According to ML-DFT-r2SCAN, Ga$_3$Ho$_2$Sc$_3$Ge (No. 189) has an interband contribution to ε$_2$ at 5 eV of 9.3. At the ML-r2SCAN+U level, Bi$_2$Ti$_{11}$MgO$_{24}$ (No. 147) shows a specific isochoric heat capacity c$_v$ at T = 298 K of 0.524 kJ/(kg K).